* a-SiO2/a-HfO2 interface with Ta–Ba oxide interlayer (cation ratio 75:25): ML-r2SCAN (remark: a learned potential made the glass; this method failed a lab check; the HfO2 is largely crystalline) threshold voltage shift -0.550 V
* BaBi2MnO6 (R3): ML-r²SCAN+U ΔHf -1.84 eV/atom
* melt-quenched amorphous Ga0.3Ge0.25Te0.45: ML-HSE06 (remark: a learned potential made the glass) estimated band gap excluding tail states 1.60 eV
* CsAgAl2Te4 (Ima2), (100) surface: ML-r2SCAN E_surf 0.19 J m-2
* monoclinic Pt3 S4 Tl2 (No. 15): ML-r²SCAN+rVV10 estimated band-gap energy 0.77 eV
* Rb2BaUTe4 (P2/m): ML-r²SCAN+rVV10 mh 1.50 m0
* W(110)/YAlO3(010) stack: ML-r²SCAN+rVV10 (remark: this method failed a lab check) separation work 2.57 J m-2
* monoclinic Ag9 Na3 O18 Th4 Ti2 (No. 14): ML-r2SCAN r2SCAN high-frequency relative permittivity 4.94